Calculated results with some random noise added

approximate HSE06 run on ferroelectric orthorhombic HfO2, F at a site normally held by O next to C occupying one O site finished: location of ε(+1/-1) above the valence band edge = 3.23 eV
approximate HSE06 run on 4H-SiC, nearest-neighbor pair of an extra, interstitial C atom and B replacing a C atom (remark: B_C–C_i(+3) has rearranged away from the named sites; B_C–C_i(+2) has rearranged away from the named sites) finished: transition level above valence band (+3/+2) = 0.99 eV
approximate HSE06 run on α-Al2O3, Zn substituting for Al as a nearest neighbour of the V_Al defect (remark: Zn_Al–v_Al can rearrange into a lower defect) finished: ε(-1/-2) referenced to the valence band edge = 2.03 eV